Estimated by a model fitted to DFT

At the ML-predicted HSE06 level, the Ag_Hf-P_Zr complex in HfZrO4 (Pc) (an ordered alloy) (remark: shallow levels aren't counted) shows a distance of the +1/0 level below the conduction band of 4.8 eV.
According to ML-predicted HSE06, Si substituting for Ga beside Cu replacing a Ga atom in wurtzite GaN (P63mc) (remark: shallow levels aren't counted) has a transition level below conduction band (+1/0) of 2.92 eV.
According to surrogate HSE06, Cl on the C sublattice paired with Cl at a site normally held by C at nearest-neighbour distance in 3C-SiC (remark: shallow levels aren't counted) has a E_C − ε(+6/+4) of 1.97 eV.
According to surrogate HSE06, an interstitial N atom next to Al at a site normally held by C in diamond (C) (remark: shallow levels aren't counted) has a +2/+1 level below the conduction band minimum of 5.22 eV.
According to surrogate HSE06, C at a site normally held by O in the first coordination shell of the O vacancy in rutile SnO2 (remark: shallow levels aren't counted) has a +2/+1 level below the conduction band minimum of 0.6 eV.
At the surrogate HSE06 level, a complex of Fe on the B site and a vacant B site in zinc-blende BN (remark: shallow levels aren't counted) shows an energy of the 0/-1 transition below the conduction band bottom of 3.83 eV.
According to estimated HSE06, N occupying one O site adjacent to one Nb atom in place of a host Ga atom in InGaZnO4 (P2/m) (an ordered alloy) (remark: shallow levels aren't counted) has a +2/+1 thermodynamic level below the CBM of 2.27 eV.
At the surrogate HSE06 level, Te on As's site next to interstitial Be in zinc-blende GaAs (F-43m) (remark: shallow levels aren't counted) shows a distance of the +3/+1 level below the conduction band of 0.85 eV.
According to estimated HSE06, W occupying one Si site directly beside Al occupying one Si site in zircon, ZrSiO4 (remark: shallow levels aren't counted) has a transition level below conduction band (+2/+1) of 6.39 eV.
According to ML-estimated HSE06 hybrid DFT, the complex formed by a substitutional Ti atom and a substitutional vanadium atom in diamond cubic elemental silicon (remark: shallow levels aren't counted) has a transition level ε(+/0) measured down from the CBM of 0.51 eV.
At the ML-HSE06 level, a single N vacancy and a single Fe atom replacing Al side by side in wurtzite AlN (remark: shallow levels aren't counted) shows a transition level below conduction band (+2/+1) of 4.44 eV.
At the ML-predicted HSE06 level, Si on the O site beside substitutional Mo on the In sublattice in cubic In2O3 (remark: shallow levels aren't counted) shows a transition level below conduction band (+7/+6) of 1.89 eV.
According to estimated HSE06, a complex of a single Na atom replacing Ga and one Mg atom in place of a host Ga atom at nearest-neighbour separation in zinc-blende GaP (remark: shallow levels aren't counted) has a -2/-3 level below the conduction band minimum of 1.15 eV.
At the ML-HSE06 level, O on Si's site next to interstitial Cu in low quartz (SiO2) (remark: shallow levels aren't counted) shows a transition level below conduction band (+1/0) of 4.84 eV.
At the estimated HSE06 level, a complex of substitutional B on the Mo sublattice and a P_S substitution in 2H-MoS2 (P63/mmc) (remark: shallow levels aren't counted) shows a transition level below conduction band (-1/-2) of 0.5 eV.